According to ML-r2SCAN+rVV10, a-Sr0.58Ti0.42O0.998N0.281 (remark: a learned potential made the glass) has a volumetric mass density of 4.22 g/cm^3. According to ML-r2SCAN, BAl3 in #194 has a bulk modulus K of 117 GPa.